Ti4GeN3 (P63/mmc, #194), (10-11) slab by ML-DFT (r2SCAN) => workfunction 3.49 eV
Ru2TiGe (I4/mmm, #139), (100) slab by ML-r²SCAN+rVV10 => workfunction 4.37 eV